Surrogate-model predictions (not calculations):

When the (0001) surface of Hf2Ga4C5 [R-3m] is calculated with ML-DFT-r2SCAN, the OH adsorption energy (r2SCAN) is 0.25 eV.